Estimates from a network trained on simulations for materials that may not exist (not calculations)

Calculations on Na4Ac3PuS8 (space group R-3m) with ML-r²SCAN+rVV10 shifted to the HSE06 gap yield a birefringence at long wavelengths of 0.11.
With ML-r²SCAN+U shifted to the HSE06 gap, we obtain for Ba2ZrCuO6 (space group P21/c) a birefringence at long wavelengths of 0.20.